# A fitted model's guesses for known or invented materials

Calculations on the Cl_Se defect in InGeSe [No. 166] with ML-r2SCAN+rVV10 with HSE06 band edges (remark: further charges may be stable) yield a transition level ε(0/+) measured from the VBM of 0.7 eV.